Machine-learning estimates, not calculations

surrogate DFT (r2SCAN) run on monoclinic HfO2 (No. 14), silicon interstitial migration, q=0 finished: migration barrier = 2.31 eV